# Output of a DFT surrogate for known or invented materials

At the ML-r2SCAN level, ScPd2Si in #63 shows a solar absorptance of an opaque sample of 46.9 %.
At the ML-r2SCAN level, Au3CuGe in #11 shows a solar absorptance of an opaque sample of 29.7 %.
At the ML-r2SCAN level, CrCu in #140 shows a solar absorptance of an opaque sample of 43.2 %.
At the ML-r2SCAN+rVV10 level, Ca10As5SO in I-4 shows a solar absorptance of an opaque sample of 75.6 %.
At the ML-r2SCAN level, YMg5ScSi2Pd7 in Cm shows a solar absorptance of an opaque sample of 38.1 %.
At the ML-r2SCAN level, Ba2LaYPd4 in #13 shows a solar absorptance of an opaque sample of 50.4 %.
According to ML-r2SCAN, TaBeFe2Si2Ir16 in #12 has a solar absorptance of an opaque sample of 34.1 %.
At the ML-r2SCAN level, Sc4Ag2Al5 in #10 shows a solar absorptance of an opaque sample of 40.0 %.
At the ML-r2SCAN level, Cd5In15Ga4Ge4 in #123 shows a solar absorptance of an opaque sample of 14.5 %.
According to ML-r2SCAN, Sr3Ga11 in Immm has a solar absorptance of an opaque sample of 32.5 %.
At the ML-r2SCAN level, La6Ga7Si2Ni2 in #156 shows a solar absorptance of an opaque sample of 46.9 %.
At the ML-r2SCAN level, NiPd2As4 in #12 shows a solar absorptance of an opaque sample of 33.4 %.
At the ML-r2SCAN level, Ba5Zn16NiRh3 in #109 shows a solar absorptance of an opaque sample of 40.3 %.
At the ML-r2SCAN level, Bi5OS4 in #12 shows a solar absorptance of an opaque sample of 54.1 %.
According to ML-r2SCAN, Pt3SrAs in #11 has a solar absorptance of an opaque sample of 45.2 %.
According to ML-r2SCAN, Ga2Zn in #229 has a solar absorptance of an opaque sample of 11.3 %.
According to ML-r2SCAN, Eu3Pd2Ti3 in #12 has a solar absorptance of an opaque sample of 43.9 %.
According to ML-r2SCAN, AuWTe2 in P63/mmc has a solar absorptance of an opaque sample of 61.4 %.
According to ML-r2SCAN, Y2MnB6 in #55 has a solar absorptance of an opaque sample of 54.0 %.
According to ML-r2SCAN, Ca2Ti5B4 in #44 has a solar absorptance of an opaque sample of 51.5 %.
According to ML-r2SCAN, Ca4Hf3Al9In8 in #24 has a solar absorptance of an opaque sample of 38.5 %.
According to ML-r2SCAN, In2Rh3Sb in #164 has a solar absorptance of an opaque sample of 46.3 %.
According to ML-r2SCAN, Zr4MnZn3 in #139 has a solar absorptance of an opaque sample of 44.8 %.
According to ML-r2SCAN, Y3Zr2Pt3 in #71 has a solar absorptance of an opaque sample of 38.9 %.